LiLuS₂ (R3̄m, #166)
functional: ML-r²SCAN
hole mass: 0.88 m_e